Neural-network predictions for possibly hypothetical materials (not calculations):

BaRhAl6 intermetallic (space group P4/mmm) by ML-r2SCAN → average imaginary part of the interband relative permittivity (800–2500 nm) 36.6